Q: What is the ML-estimated formation enthalpy of U2Nb (P6/mmm, no. 191)?
A: -0.04 eV atom⁻¹. ThCo2 sample notes — ML-estimated formation enthalpy should be -0.20 eV/atom.